Compound & Space group & Theory & Resistivity ρ at 300 K [μΩ cm] \\
\hline
AuV & P4/nmm, no. 129 & ML-PBEsol + SOC & 26 \\
Al3Hf3Ti & P6mm, no. 183 & ML-DFT-r2SCAN & 55 \\
Pd6ScTi8 & R-3, no. 148 & ML-DFT-r2SCAN & 109 \\
Ta7N9 & P321 & ML-DFT-PBEsol & 143 \\
Nb2Pd3Sn5 & Cmc2_1, no. 36 & ML-DFT-PBEsol & 86 \\
CaHf8Zr3Mo4 & P4/mmm & ML-DFT-PBEsol & 58 \\
Hf5Mo9N5 & P4/mmm & ML-DFT-r2SCAN & 24 \\
Cu4Ga2Hf3 & P4/nmm, no. 129 & ML-DFT-r2SCAN & 41 \\
CeTe & F222 & ML-DFT-PBEsol & 58 \\
SrEr2Ga4 & Immm & ML-DFT-r2SCAN & 57 \\
Pd2Pt2S3Se & P-4m2, no. 115 & ML-DFT-r2SCAN & 44 \\
Al5Cu4Pt & C2/m, no. 12 & ML-DFT-r2SCAN & 7 \\
Al2Ta3 & P4/mbm, no. 127 & ML-PBEsol + SOC & 19 \\
Ta3Ti5V2Y5 & P-4, no. 81 & ML-DFT-r2SCAN & 221 \\
cerium disilicide & I4_1/amd, no. 141 & ML-DFT-PBEsol & 29 \\
C6Sc & R-3m, no. 166 & ML-DFT-r2SCAN & 17 \\
Ag5Co2Pd5Sr5Ti3 & P1, no. 1 & ML-DFT-r2SCAN & 58 \\
Sc3LaFe2 & P4/mmm & ML-DFT-r2SCAN & 44 \\
AgTl5 & Cm & ML-DFT-r2SCAN & 35 \\
AlPt5Sc & P4/mmm, no. 123 & ML-PBEsol + SOC & 18 \\
AlFe5Ga3Mn3Sc3 & C2/m, no. 12 & ML-DFT-r2SCAN & 95 \\
AuBaGa & P-6m2, no. 187 & ML-DFT-r2SCAN & 45 \\
FeNi3 & I4/mmm, no. 139 & ML-DFT-PBEsol & 2.2 \\
Ti28In7Fe2W14N & Cmcm & ML-DFT-r2SCAN & 126 \\
BiGe2Pd2 & I4/mmm, no. 139 & ML-DFT-r2SCAN & 24 \\
NdDyGa2Co2 & P-62m & ML-PBEsol + SOC & 114 \\
Sc4SiGeTe2 & P-6 & ML-DFT-r2SCAN & 36 \\
CCr5S4 & I4/m, no. 87 & ML-DFT-r2SCAN & 103 \\
HfNbSi2 & Pmc21 & ML-DFT-PBEsol & 28 \\
Ge10Ni3Pt4Rh & Amm2, no. 38 & ML-PBEsol + SOC & 28 \\
Sb4AsTe7 & P-3m1 & ML-DFT-r2SCAN & 122 \\
Mg2PdIn5 & Cmcm & ML-DFT-r2SCAN & 19 \\